Estimated by a model fitted to DFT

Q: What does ML-r²SCAN+rVV10 give for Sb₂Se₃ (101) covered by K₂PtS₂ (001)?
A: The ideal work of separation is 0.26 J m-2.

Q: What does ML-r²SCAN+rVV10 give for YGa₂ (0001) covered by Fe₄N (100)?
A: The ideal work of separation is 3.37 J m-2.

Task: estimate the ML-r²SCAN+rVV10 result for YB₂ (101̄0) covered by hexagonal YSi₂ (101̄1).
Answer: ideal work of separation 3.45 J m-2

Q: What does ML-r²SCAN+rVV10 give for Im-3m W(110) on Pmn21 Cu2MgSiSe4(010) (remark: this method failed a lab check: work of separation)?
A: The ideal work of separation is 1.81 J m-2.

Q: What does ML-r²SCAN+rVV10 give for the Na (110)/BaF₂ (111) interface (remark: this method failed a lab check: a work of adhesion's change between two substrates)?
A: The ideal work of separation is 0.28 J m-2.

Task: estimate the ML-r²SCAN+rVV10 result for C2/m Ni3Sn4(001) on P-6m2 WN(10-12).
Answer: ideal work of separation 3.61 J m-2

Task: estimate the ML-r²SCAN+rVV10 result for LaSn₃ (100) covered by TiB₂ (101̄2).
Answer: ideal work of separation 2.47 J m-2

Task: estimate the ML-r²SCAN+rVV10 result for Cu₂SiS₃ (010) covered by hexagonal Co (0001) (remark: this method failed a lab check: work of separation).
Answer: ideal work of separation 2.04 J m-2

Q: What does ML-r²SCAN+rVV10 give for P42/mnm RuO2(100) on Fm-3m NaI(100) (remark: this method failed a lab check: work of separation)?
A: The ideal work of separation is 0.61 J m-2.

Q: What does ML-r²SCAN+rVV10 give for Fm-3m NiSi2(110) on Fm-3m Al(110)?
A: The ideal work of separation is 2.12 J m-2.

Q: What does ML-r²SCAN+rVV10 give for P-3m1 PdTe2(0001) on Fd-3m SrPd2(111)?
A: The ideal work of separation is 1.71 J m-2.

Task: estimate the ML-r²SCAN+rVV10 result for the Tl (0001)/TaB (101) interface (remark: this method has passed no lab check, and failed one on pairs that react).
Answer: ideal work of separation 1.76 J m-2

Q: What does ML-r²SCAN+rVV10 give for Ba₂In₂O₅ (100) covered by Pb₂ZrTiO₆ (100) [perovskite (110)]?
A: The ideal work of separation is 1.9 J m-2.

Q: What does ML-r²SCAN+rVV10 give for TlAsS₂ (001) covered by Nd (0001) (remark: this method failed a lab check: work of separation)?
A: The ideal work of separation is 2.26 J m-2.

Task: estimate the ML-r²SCAN+rVV10 result for Im-3m W(111) on Im-3m Mo(100).
Answer: ideal work of separation 5.73 J m-2

Q: What does ML-r²SCAN+rVV10 give for AuSn₄ (001) covered by HfRu (110)?
A: The ideal work of separation is 2.52 J m-2.

Task: estimate the ML-r²SCAN+rVV10 result for Pm-3m YZn(100) on I-43d Sc4C3(110) (remark: this method failed a lab check: work of separation).
Answer: ideal work of separation 2.31 J m-2

Q: What does ML-r²SCAN+rVV10 give for I-43d Y2C3(100) on R-3m NaYS2(10-14) (remark: this method failed a lab check: work of separation)?
A: The ideal work of separation is 1.13 J m-2.

Task: estimate the ML-r²SCAN+rVV10 result for the Al (001)/4H-type SiC (101̄0) interface (remark: this method failed its lab check).
Answer: ideal work of separation 2.95 J m-2

Task: estimate the ML-r²SCAN+rVV10 result for AgTcO₄ (001) covered by TiRe (110) (remark: this method failed a lab check: work of separation).
Answer: ideal work of separation 3.72 J m-2

Task: estimate the ML-r²SCAN+rVV10 result for P4/mmm NbIr(100) on Pm-3m KTaO3(110) (remark: this method failed a lab check: work of separation).
Answer: ideal work of separation 2.48 J m-2

Task: estimate the ML-r²SCAN+rVV10 result for rhombohedral BaTiO₃ (112̄0) covered by Pd₂Si (101̄0) (remark: this method failed a lab check: work of separation).
Answer: ideal work of separation 1.25 J m-2

Task: estimate the ML-r²SCAN+rVV10 result for CuBS₂ (103) covered by TaNi₃ (100) (remark: this method failed a lab check: work of separation).
Answer: ideal work of separation 1.92 J m-2

Q: What does ML-r²SCAN+rVV10 give for HfMo₂ (111) covered by LuS (100)?
A: The ideal work of separation is 2.6 J m-2.